crystal; space group; theory; predicted E_gap [eV]
Mg7ScFe8Co16C8; Cm; ML-DFT (PBEsol); 0.0